Machine-learning estimates, not calculations

Q: What does surrogate r2SCAN give for mobile interstitial Se [0] in HfO2 [P21/c] (monoclinic)?
A: The migration enthalpy is 1.99 eV.

Q: What does estimated r2SCAN give for Cu-site P with an adjacent Cu vacancy in fcc Cu?
A: The long-range migration barrier is 0.89 eV.

Q: What does ML-r2SCAN give for the interstitial Au atom [+1] in zinc-blende ZnTe?
A: The migration barrier is 0.37 eV.

Task: estimate the ML-estimated r2SCAN result for vacancy-mediated C diffusion in GaP [F-43m] (zinc-blende, on P's site, paired with a vacancy of P, charge +2).
Answer: long-range migration barrier 2.43 eV

Task: estimate the surrogate r2SCAN result for Ru(i)(+2) in InGaAs2 (ordered zinc-blende).
Answer: kinetic barrier to long-range diffusion 0.86 eV

Task: estimate the ML-r2SCAN result for vacancy-mediated Si diffusion in AlN [P63mc] (wurtzite, on N's site, paired with a vacancy of N, charge +2).
Answer: activation energy for migration 3.78 eV

Q: What does estimated r2SCAN give for the Na_N-V_N pair in TaN (WC-type)?
A: The long-range migration barrier is 4.86 eV.

Task: estimate the surrogate HSE06 result for vacancy-mediated As diffusion in Y3Al5O12 [Ia-3d] (garnet, on O's site, paired with a vacancy of O, charge +1).
Answer: migration barrier 2.18 eV

Q: What does ML-predicted HSE06 give for Nb substituting In and migrating via a In vacancy in the -2 charge state in zinc-blende InP?
A: The activation energy for migration is 1.86 eV.

Q: What does estimated HSE06 give for Nb migration by the vacancy mechanism in Al2O3 [C2/m] (θ-phase, on Al's site, paired with a vacancy of Al, charge -1)?
A: The migration barrier is 2.8 eV.

Task: estimate the surrogate HSE06 result for Ru_int(+1) in Ge [Fd-3m] (diamond-cubic).
Answer: diffusion barrier 0.63 eV

Task: estimate the estimated HSE06 result for mobile interstitial N [0] in Ga2O3 [C2/m] (β-phase).
Answer: migration energy 1.34 eV